Machine-learning estimates, not calculations

Task: estimate the estimated HSE06 result for a Na_i interstitial beside lutetium replacing a hafnium atom in monoclinic HfO2 (remark: shallow levels aren't counted).
Answer: E(0/-1) − E_VBM 5.65 eV

Q: What does estimated HSE06 give for C on the Al sublattice as a nearest neighbour of a single As atom replacing O in alpha-Al2O3 in R-3c (remark: shallow levels aren't counted)?
A: The location of ε(0/-2) above the valence band edge is 5.42 eV.